Estimated by a model fitted to DFT

1. film of WB$_2$(0001) (P6$_3$/mmc) on Mg(10-10) (P6$_3$/mmc): surrogate r2SCAN+rVV10 work of separation 3.36 J/m²
2. film of LiF(100) (Fm-3m) on MgMoN$_2$(10-12) (P6$_3$/mmc): surrogate r2SCAN+rVV10 work of separation 0.64 J/m²